Surrogate-model predictions

| Crystal | Theory | Remark | Interfacial work of separation [J/m²] |
|---|---|---|---|
| CsS(101) (Immm)/ZnSiN2(010) (Pna21) interface | ML-predicted r2SCAN+rVV10 | - | 0.43 |
| Rh(111) (Fm-3m)/TaRu(101) (P4/mmm) interface | ML-predicted r2SCAN+rVV10 | - | 5.82 |
| Sn(100) on C-terminated antiperovskite-structured Ti3AlC(111) | ML-predicted r2SCAN+rVV10 | this method has passed no lab check, and failed one on pairs that react | 2.09 |
| SrPd2(100) (Fd-3m)/SrHCl(001) (P4/nmm) interface | ML-predicted r2SCAN+rVV10 | this method failed a lab check: work of separation | 0.6 |
| GaAs(100) (F-43m)/CaCN2(01-12) (R-3m) interface | ML-predicted r2SCAN+rVV10 | - | 0.73 |
| Nb5Se4(100) (I4/m)/GaGeTe(0001) (R-3m) interface | ML-predicted r2SCAN+rVV10 | this method failed a lab check: work of separation | 0.19 |
| Fm-3m Ag(111) on R-3m Sb2Te2Se(0001) | ML-predicted r2SCAN+rVV10 | this method failed a lab check: work of separation | 0.67 |
| Co2FeAl(111) (Fm-3m)/Li3N(10-10) (P6/mmm) interface | ML-predicted r2SCAN+rVV10 | this method failed a lab check: work of separation | 2.32 |